compound & space group & functional & workfunction [eV] \\
\hline
FeAl(101) surface & P4/mmm & ML-r2SCAN & 4.6 \\